the Ag(111)–single-layer GaSe interface was studied in ML-r2SCAN+rVV10, where its work per unit area to rigidly separate the interface equals 0.50 J m-2.
CrCuO₄ (P222₁) was studied in ML-HSE06, on the structure from r2SCAN+U, where its ε∞ (HSE06) equals 4.34.
Within ML-r2SCAN meta-GGA, the (100) surface of MnPt2 (P4/mmm) is found to have a r2SCAN-calculated fluorine adsorption energy ΔE_F of -0.68 eV.
Within ML-r2SCAN meta-GGA, a-ZrO₂ with a largely disordered Hf₃Rh overlayer, with 4.5 O/nm² at the interface (remark: a learned potential made the glass; this method failed a lab check) is found to have a gate electrode EWF of 3.55 eV.
Within ML-r2SCAN on a learned potential's paths, magnesium vacancy diffusion in Mg₄SSe₃ (P4̄3m) (ion charge: 2, path: the easiest) is found to have an Em of 0.75 eV.
Al₃PdTh₂ (Fmmm) was studied in ML-r2SCAN meta-GGA, where its bulk modulus equals 93 GPa.
Within ML-r2SCAN meta-GGA, a-Al₀.₅₅Nb₀.₃₄P₀.₀₆B₀.₀₅O₁.₉ (remark: a learned potential made the glass) is found to have a static dielectric constant ε0 of 11.5.
Co(0001) on MgCO₃(101̄4) (calcite structure) was studied in ML-r2SCAN+rVV10 with HSE06 band edges, where its ΦBn equals 2.74 eV.
a-Si₀.₅₁P₀.₂₉Y₀.₁₆Ba₀.₀₄O₂.₀₂₅ was studied in ML-r2SCAN meta-GGA (remark: a learned potential made the glass), where its static dielectric constant ε0 equals 5.94.
Be₇Cd₁₆O₂₄Zn (Pm) was studied in ML-HSE06 hybrid DFT, where its high-frequency dielectric constant equals 4.01.
Fr₃IrO₆ (Fm3̄m) was studied in ML-r2SCAN meta-GGA, where its hole mass equals 7.0 m₀.
Within ML-r2SCAN meta-GGA, HfIr₂Si₂ (P4/nmm) is found to have a bulk modulus of 231 GPa.
MgP₂ (P2₁/c) (at 300 K) was studied in ML-r2SCAN meta-GGA, where its lattice thermal conductivity without isotope scattering equals 11.2 W/m·K.
C₃GaLi₃ (P3̄m1) was studied in ML-r2SCAN+rVV10, where its bulk modulus equals 65 GPa.
AlB₂Co₃O₄Sc₂ (P4̄m2) was studied in ML-r2SCAN meta-GGA, where its estimated bandgap energy equals 0.00 eV.
amorphous Si60Al35Ca5 oxide was studied in ML-r2SCAN meta-GGA (remark: a learned potential made the glass), where its static dielectric constant ε0 equals 5.31.
GaN covered by a-Pr₀.₅Sn₀.₅O₁.₅N₀.₁₇ was studied in ML-r2SCAN with hybrid band edges (remark: a learned potential made the glass; this method failed a lab check; 4f levels left out), where its conduction-band offset ΔEc (Pr₀.₅Sn₀.₅O₁.₅N₀.₁₇ relative to GaN) equals -0.01 eV.
cubic SiGe(110) deposited on hexagonal WSe₂(0001), lattice match 2 was studied in ML-r2SCAN+rVV10 (remark: this method failed a lab check), where its work of separation equals 0.28 J m-2.
Within ML-HSE06 hybrid DFT, a silicon substitutional on hafnium in HfO₂ (P2₁/c) (remark: further charges may be stable) is found to have a trap level Et − Ev (+/0) of 0.76 eV.
As₂Se₆Sn₃ (R3̄m) was studied in ML-r2SCAN+rVV10, where its ΔEf equals -0.26 eV atom⁻¹.
a ZnCdSe (Zn content 37.5%)/In₀.₈₇₅Al₀.₁₂₅As₀.₆₈₇₅P₀.₃₁₂₅ heterostructure, strained to InP (110) was studied in ML-HSE06 + spin-orbit coupling (remark: this method failed a lab check), where its CBO (In₀.₈₇₅Al₀.₁₂₅As₀.₆₈₇₅P₀.₃₁₂₅ − Zn₀.₃₇₅Cd₀.₆₂₅Se) equals 0.04 eV.
Within ML-r2SCAN+rVV10, a-Ge₀.₃₂Te₀.₅S₀.₁₈ (remark: a learned potential made the glass) is found to have a formation energy E_f of -0.02 eV atom⁻¹.
Mo3N (P6322) was studied in ML-r2SCAN meta-GGA, where its estimated bandgap energy equals 0.00 eV.
Sr2OBrCl (C2/m) was studied in ML-r2SCAN+rVV10, where its r2SCAN-BTE orientationally averaged lattice thermal conductivity at 300 K in the isotopically pure limit equals 1.69 W/m·K.
Au₂MgPt (I4̄m2) was studied in ML-r2SCAN meta-GGA, where its plasma frequency equals 6.58 eV.
a-Si₀.₈Y₀.₁₈Sr₀.₀₂O₁.₈₉ was studied in ML-r2SCAN meta-GGA (remark: a learned potential made the glass), where its estimated band gap including tail states equals 4.77 eV.
Within ML-r2SCAN+rVV10, hexagonal CuI(101̄0) deposited on hexagonal BaAgSb(0001) (remark: this method failed a lab check) is found to have a work of separation of 0.55 J m-2.
Within ML-r2SCAN+rVV10, trigonal Nd₂O₂S(011̄1) deposited on cubic ZnAl₂O₄(100), lattice match 3 (remark: this method failed a lab check) is found to have a work of separation of 1.91 J m-2.
Within ML-r2SCAN+rVV10 with HSE06 band edges, the V(110)–single-layer MoSSe (S side down) interface (remark: this method failed a lab check) is found to have a ΦBn of 0.77 eV.
the S₄Si₇ (110) surface (I4̄2m) (from the bulk band edges) was studied in ML-r2SCAN meta-GGA, where its VBM depth below vacuum equals 5.46 eV.
Within ML-HSE06 hybrid DFT, PbPd₅Si (P4/mmm) is found to have an estimated bandgap energy of 0.00 eV.
Within ML-r2SCAN with HSE06's shift, a-Sn₀.₇₁Ti₀.₂₉O₂ (remark: a learned potential made the glass; this method failed a lab check) is found to have an estimated Tauc-plot optical bandgap of 3.29 eV.